Machine-learning estimates, not calculations

Task: estimate the estimated HSE06 result for Ba on Zr's site next to Ga on Zr's site in monoclinic ZrO2 (space group P21/c).
Answer: E<sub>b</sub> (neutral defects, energy cost of separating the pair) 1.72 eV

Task: estimate the surrogate HSE06 result for O on Zr's site next to Sc on Hf's site in HfZrO4 (space group Pc) (an ordered alloy).
Answer: E<sub>b</sub> ((O<sub>Zr</sub>–Sc<sub>Hf</sub>)′′′′′ formed from O<sub>Zr</sub>′′′′ + Sc<sub>Hf</sub>′, energy cost of separating the pair) -0.1 eV

Task: estimate the ML-HSE06 result for Lu on Ga's site next to P on O's site in beta-Ga2O3 (space group C2/m) (remark: shallow levels aren't counted).
Answer: acceptor ionization energy (0/-) 2.74 eV

Task: estimate the estimated HSE06 result for Al on Ga's site next to interstitial Fe in wurtzite GaN (space group P63mc).
Answer: E<sub>b</sub> (n-type limit, E<sub>F</sub> = E<sub>c</sub>, energy cost of separating the pair) 0.04 eV

Q: What does estimated r2SCAN give for Mg<sub>i</sub> diffusion in polar orthorhombic HfO<sub>2</sub> (neutral)?
A: The migration barrier is 1.72 eV.

Q: What does ML-estimated HSE06 give for a carbon–vacancy defect pair (C<sub>Ge</sub>–V<sub>Ge</sub>) in argutite (GeO<sub>2</sub>)?
A: The E<sub>b</sub> (E<sub>F</sub> = E<sub>v</sub> + E<sub>g</sub>/2, energy cost of separating the pair) is 1.36 eV.

Q: What does ML-predicted r2SCAN give for In migration by the interstitial mechanism in ZrSiO4 (space group I41/amd) (zircon-type, charge +3)?
A: The migration barrier is 0.36 eV.

Q: What does ML-HSE06 give for a fluorine–magnesium defect pair (F<sub>O</sub>–Mg<sub>Si</sub>) in Si<sub>2</sub>N<sub>2</sub>O (space group Cmc2<sub>1</sub>)?
A: The E<sub>b</sub> (neutral defects, energy cost of separating the pair) is 5.51 eV.

Task: estimate the ML-predicted HSE06 result for a silicon–sodium defect pair (Si<sub>N</sub>–Na<sub>i</sub>) in β-Si<sub>3</sub>N<sub>4</sub>.
Answer: E<sub>b</sub> ((Si<sub>N</sub>–Na<sub>i</sub>)<sup>×</sup> formed from Si<sub>N</sub>′ + Na<sub>i</sub><sup>•</sup>, energy cost of separating the pair) 1.01 eV

Q: What does ML-estimated HSE06 give for a chlorine–silicon defect pair (Cl<sub>N</sub>–Si<sub>B</sub>) in BN (space group F-43m) (remark: shallow levels aren't counted)?
A: The acceptor ionization energy (0/-) is 5.56 eV.

Task: estimate the ML-HSE06 result for a titanium–copper defect pair (Ti<sub>W</sub>–Cu<sub>i</sub>) in 2H-WSe<sub>2</sub> (remark: shallow levels aren't counted).
Answer: transition level ε(0/-) measured down from the CBM 1.16 eV

Q: What does estimated r2SCAN give for In<sub>i</sub> diffusion in 4H-SiC (neutral)?
A: The migration barrier is 1.92 eV.

Task: estimate the ML-estimated HSE06 result for a scandium–zinc defect pair (Sc<sub>Al</sub>–Zn<sub>Al</sub>) in alpha-Al<sub>2</sub>O<sub>3</sub> (space group R-3c) (remark: shallow levels aren't counted).
Answer: transition level ε(0/-) measured down from the CBM 7.01 eV

Q: What does ML-estimated r2SCAN give for diffusion of zirconium-site germanium via zirconium vacancies in rock-salt ZrN?
A: The migration barrier is 3.02 eV.

Q: What does ML-estimated HSE06 give for a manganese–nickel defect pair (Mn<sub>i</sub>–Ni<sub>i</sub>) in diamond cubic Si?
A: The E<sub>b</sub> ((Mn<sub>i</sub>–Ni<sub>i</sub>)<sup>•</sup> formed from Mn<sub>i</sub><sup>•</sup> + Ni<sub>i</sub><sup>×</sup>, energy cost of separating the pair) is 0.32 eV.

Q: What does ML-r2SCAN give for W migration by the interstitial mechanism in ZnS (space group F-43m) (zinc-blende, charge +1)?
A: The migration barrier is 0.99 eV.